# Learned estimates of DFT results

Q: What does ML-r²SCAN with HSE06 band edges give for the Cd vacancy (VCd) in ordered Hg<sub>0.25</sub>Cd<sub>0.5</sub>Zn<sub>0.25</sub>Se (space group No. 31) (remark: further charges may be stable)?
A: The transition level ε(0/-1) measured from the VBM is 0.5 eV.

Task: estimate the ML-r²SCAN+rVV10 with HSE06 band edges result for Li on Cd's site in Y2CdSe4 (space group Fd-3m) (remark: further charges may be stable).
Answer: transition level ε(0/-1) measured from the VBM 0.1 eV

Task: estimate the ML-r2SCAN result for C at the O position (CO) in Ga<sub>2</sub>O<sub>3</sub> (space group No. 12) (remark: further charges may be stable).
Answer: transition level ε(0/-1) measured from the VBM 3.4 eV

Q: What does ML-HSE06 give for antisite Se on the Y sublattice (SeY) in GdYAg<sub>2</sub>TeSe<sub>3</sub> (space group No. 86) (remark: further charges may be stable)?
A: The transition level ε(0/-1) measured from the VBM is 0.4 eV.

Q: What does ML-r²SCAN+rVV10 with HSE06 band edges give for Rb vacancy in RbCd4P3 (space group R-3m) (remark: further charges may be stable)?
A: The transition level ε(0/-1) measured from the VBM is 0.0 eV.

Q: What does ML-r²SCAN with HSE06 band edges give for Pd at the As position (PdAs) in AlAs (space group No. 216) (remark: further charges may be stable)?
A: The transition level ε(0/-1) measured from the VBM is 1.2 eV.

Q: What does ML-r²SCAN with HSE06 band edges give for Fe at the Si position (FeSi) in BaSi<sub>4</sub>O<sub>9</sub> (space group No. 188) (remark: further charges may be stable)?
A: The transition level ε(0/-1) measured from the VBM is 2.2 eV.

Q: What does ML-r²SCAN with HSE06 band edges give for antisite O on the F sublattice (OF) in BaPb<sub>2</sub>(CO<sub>3</sub>)<sub>2</sub>F<sub>2</sub> (space group No. 63) (remark: further charges may be stable)?
A: The transition level ε(0/-1) measured from the VBM is 1.3 eV.

Task: estimate the ML-r²SCAN with HSE06 band edges result for C at the Be position (CBe) in RuBe<sub>2</sub>H<sub>6</sub> (space group No. 12) (remark: further charges may be stable).
Answer: transition level ε(0/-1) measured from the VBM 3.2 eV

Q: What does ML-DD-RSH-CAM give for Nb on Ti's site in TiSnO4 (space group Cm) (remark: further charges may be stable)?
A: The transition level ε(0/-1) measured from the VBM is 4.6 eV.

Task: estimate the ML-r²SCAN with HSE06 band edges result for P at the S position (PS) in Y<sub>3</sub>CuSnS<sub>7</sub> (space group No. 173) (remark: further charges may be stable).
Answer: transition level ε(0/-1) measured from the VBM 1.0 eV

Task: estimate the ML-r²SCAN+rVV10 with HSE06 band edges result for S at the F position (SF) in SbOF (space group No. 62) (remark: further charges may be stable).
Answer: transition level ε(0/-1) measured from the VBM 1.2 eV

Q: What does ML-HSE06 give for the Zn self-interstitial (Zn<sub>i</sub>) in Zn(NO<sub>3</sub>)<sub>2</sub> (space group No. 148) (remark: further charges may be stable)?
A: The transition level ε(0/-1) measured from the VBM is 4.2 eV.

Task: estimate the ML-HSE06 result for Eu on Y's site in Ba2Y(CO3)2F3 (space group Pbcn) (remark: further charges may be stable).
Answer: transition level ε(0/-1) measured from the VBM 4.1 eV

Q: What does ML-r²SCAN with HSE06 band edges give for Bi on La's site in Sr2LaBiO6 (space group C2/m) (remark: further charges may be stable)?
A: The transition level ε(0/-1) measured from the VBM is 3.1 eV.

Q: What does ML-HSE06 give for interstitial O in Bi6SO12 (space group R-3) (remark: further charges may be stable)?
A: The transition level ε(0/-1) measured from the VBM is 1.1 eV.

Q: What does ML-DD-RSH-CAM give for As on Si's site in SiO2 (space group P3221) (remark: further charges may be stable)?
A: The transition level ε(0/-1) measured from the VBM is 6.7 eV.

Task: estimate the ML-r²SCAN with HSE06 band edges result for Zn vacancy in K2Tl2ZnSeF9 (space group P1) (remark: further charges may be stable).
Answer: transition level ε(0/-1) measured from the VBM 1.2 eV

Q: What does ML-HSE06 give for Ta on W's site in WSe2 (space group P63/mmc) (remark: further charges may be stable)?
A: The transition level ε(0/-1) measured from the VBM is 0.1 eV.

Task: estimate the ML-HSE06 result for In on Al's site in Al2Sn(BO3)2F2 (space group I41/amd) (remark: further charges may be stable).
Answer: transition level ε(0/-1) measured from the VBM 3.8 eV

Task: estimate the ML-r²SCAN with HSE06 band edges result for Li at the Sr position (LiSr) in SrSiN<sub>2</sub> (space group No. 14) (remark: further charges may be stable).
Answer: transition level ε(0/-1) measured from the VBM 0.4 eV

Task: estimate the ML-r²SCAN+rVV10 with HSE06 band edges result for Y vacancy in BiY3Te6 (space group Cm) (remark: further charges may be stable).
Answer: transition level ε(0/-1) measured from the VBM 0.1 eV

Task: estimate the ML-r²SCAN with HSE06 band edges result for P at the Si position (PSi) in Si<sub>2</sub>(CN<sub>2</sub>)N<sub>2</sub> (space group No. 41) (remark: further charges may be stable).
Answer: transition level ε(0/-1) measured from the VBM 3.9 eV

Task: estimate the ML-HSE06 result for K at the Ba position (KBa) in Ba<sub>2</sub>Si<sub>3</sub>O<sub>8</sub> (space group No. 14) (remark: further charges may be stable).
Answer: transition level ε(0/-1) measured from the VBM 0.9 eV